Machine-learning estimates, not calculations

Task: estimate the ML-estimated HSE06 result for a Zr atom occupying a Hf lattice site adjacent to vanadium at an interstitial site in hafnia in Pca21.
Answer: binding energy (positive if they attract) (Zr_Hf(0) + vanadium_i(0) → Zr_Hf–vanadium_i(0)) 0.12 eV

Task: estimate the ML-predicted HSE06 result for a complex of a single F interstitial and substitutional C on the N site at nearest-neighbour separation in wurtzite GaN in P63mc.
Answer: energy lowering upon pairing, C_N(+1) + F_i(+1) → C_N–F_i(+2) 2.68 eV